Machine-learning estimates, not calculations

At the surrogate r2SCAN+rVV10 level, Nb$_{3}$Ge(100) on Ba$_{2}$ZnO$_{3}$(001) (remark: this method failed a lab check: work of separation) shows an ideal work of separation of 1.7 J m-2.